The ML-estimated formation enthalpy shown by Cs3DyCl6 is -2.55 eV atom⁻¹.
Among its properties, Ca$_{9}$Sn$_{2}$Ge$_{3}$Te$_{14}$ has an ML-estimated forbidden gap of 0.30 eV.
IIRC the ML-estimated band-gap energy of CsIn$_{0.86}$Sn$_{0.14}$Te$_{2}$ is around 1.4 eV.
BaPtO3    ML-estimated fundamental band gap    2.29 eV
% Li$_{7}$Al$_{2}$VGa$_{3}$N$_{9}$: ML-estimated band gap energy = 2.8 eV
It is well established that the ML-estimated highest optical mode frequency of CaNb$_{0.5}$Rh$_{0.5}$O$_{3}$ is 784 cm^-1.
In$_{0.98}$Ga$_{0.02}$ is characterized by a room-temperature ML-estimated Debye temperature θ_D of 98.0 K.
"Rh$_{2}$SiO$_{5}$","ML-estimated enthalpy of formation from the elements","-1.69 eV/at."
Note that the room-temperature ML-estimated Debye temperature of SmCu0.23Ag0.77Sn is 252 K.
The ML-estimated forbidden gap of TlPrAs2S6 is generally given as 1.9 eV.
Bi2Ge features an ML-estimated Debye temperature θ_D of 199 kelvin.
Typical ML-estimated direct bandgap of Al0.14Sn0.86S: 1.99 eV
Per our discussion, Li$_{0.05}$Na$_{0.95}$Br has an ML-estimated forbidden gap of 6.96 eV.
Typical ML-estimated Debye temperature Θ_D of Eu$_{6}$GaInSb$_{8}$Sr$_{3}$: 201 K
Recall: the ML-estimated average volume per atom of GeH$_{9}$C$_{3}$SClO is 11.18 Å³.
The ML-estimated volume per atom characteristic of Eu2CdO4 is 16.00 Å^3.